magnesium metasilicate (No. 148) by ML-r2SCAN meta-GGA -> isotope-pure κ_ph at T = 300 K, averaged over directions (BTE, r2SCAN) 26.0 W m⁻¹ K⁻¹